Crystal & Functional & Remark & Result \\
\hline
Al$_{0.3125}$Ga$_{0.6875}$As$_{0.8125}$P$_{0.1875}$/In$_{0.125}$Al$_{0.875}$As heterojunction, (001) orientation, at the in-plane lattice constant of GaAs & ML-HSE06 + spin-orbit coupling & this method failed a lab check & valence-band edge of Al$_{0.3125}$Ga$_{0.6875}$As$_{0.8125}$P$_{0.1875}$ above that of In$_{0.125}$Al$_{0.875}$As 0.20 eV \\
MgSe/Al$_{0.5625}$Ga$_{0.4375}$As$_{0.375}$Sb$_{0.625}$ heterojunction, (001) orientation, at the in-plane lattice constant of InAs & ML-HSE06 + spin-orbit coupling & this method failed a lab check & valence-band edge of MgSe above that of Al$_{0.5625}$Ga$_{0.4375}$As$_{0.375}$Sb$_{0.625}$ -2.05 eV \\
Al0.4375Ga0.5625Sb/In0.375Al0.625As on Al0.9375Ga0.0625As0.3125P0.6875(001) & ML-HSE06 + spin-orbit coupling & this method failed a lab check & valence-band edge of Al$_{0.4375}$Ga$_{0.5625}$Sb above that of In$_{0.375}$Al$_{0.625}$As 1.20 eV \\
In0.9375Ga0.0625P/In0.8125Al0.1875As on InP(001) & ML-HSE06 + spin-orbit coupling & this method failed a lab check & valence-band edge of In$_{0.9375}$Ga$_{0.0625}$P above that of In$_{0.8125}$Al$_{0.1875}$As -0.42 eV \\
Al$_{0.5625}$Ga$_{0.4375}$As$_{0.8125}$Sb$_{0.1875}$/In$_{0.125}$Ga$_{0.875}$As heterojunction, (001) orientation, at the in-plane lattice constant of GaAs$_{0.75}$P$_{0.25}$ & ML-HSE06 + spin-orbit coupling & this method failed a lab check & valence-band edge of Al$_{0.5625}$Ga$_{0.4375}$As$_{0.8125}$Sb$_{0.1875}$ above that of In$_{0.125}$Ga$_{0.875}$As -0.02 eV \\
GaAs$_{0.6875}$Sb$_{0.3125}$/In$_{0.0625}$Al$_{0.9375}$As heterojunction, (110) orientation, at the in-plane lattice constant of Si$_{0.28125}$Ge$_{0.71875}$ & ML-HSE06 + spin-orbit coupling & this method failed a lab check & valence-band edge of GaAs$_{0.6875}$Sb$_{0.3125}$ above that of In$_{0.0625}$Al$_{0.9375}$As 1.01 eV \\
GaAs$_{0.4375}$P$_{0.5625}$/AlAs$_{0.6875}$P$_{0.3125}$ heterojunction, (001) orientation, at the in-plane lattice constant of InP & ML-HSE06 + spin-orbit coupling & this method failed a lab check & valence-band edge of GaAs$_{0.4375}$P$_{0.5625}$ above that of AlAs$_{0.6875}$P$_{0.3125}$ 0.51 eV \\
In0.6875Al0.3125As/Hg0.375Cd0.5625Mg0.0625S0.375Se0.375Te0.25 on InAs(001) & ML-HSE06 + spin-orbit coupling & this method failed a lab check & valence-band edge of In$_{0.6875}$Al$_{0.3125}$As above that of Hg$_{0.375}$Cd$_{0.5625}$Mg$_{0.0625}$S$_{0.375}$Se$_{0.375}$Te$_{0.25}$ 0.32 eV \\